# Values estimated by a neural network (not calculations)

| formula | symmetry | functional | remark | result |
|---|---|---|---|---|
| glassy Ti97H3 (at.%, 2.607 g/cm3) | - | ML-r2SCAN+rVV10 | a learned potential made the glass; the potential biases the coordination | mean coordination 9 |
| Sr2RhAuP2 | P-6m2 | ML-r2SCAN | - | hydrostatic bulk modulus 75 GPa |